Rough figures, taken from calculations and perturbed at random

Formula  Space group  System  Functional  Remark  Result
GeO2  P42/mnm  Pd migration by the interstitial mechanism, rutile, charge 0  approximate r2SCAN  -  migration barrier along [0 0 1] 0.24 eV
hexagonal La$_2$O$_3$  -  diffusion of interstitial Ge, q=+4  approximate HSE06  The lowest form's or the saddle's largest moves, in the smaller cell and then in HSE06, add up to over 0.8 Å, so HSE06's value is less sure  migration barrier in the (0 0 1) plane 1.1 eV
orthorhombic Si$_2$N$_2$O  -  diffusion of interstitial Hf, q=+2, unpaired electrons: 2  approximate r2SCAN  -  migration barrier along [0 0 1] 1.3 eV
Pt  Fm-3m  Zn migration by the vacancy mechanism, fcc, on Pt's site, paired with a vacancy of Pt  approximate r2SCAN  -  E$_m$ (3D) 0.92 eV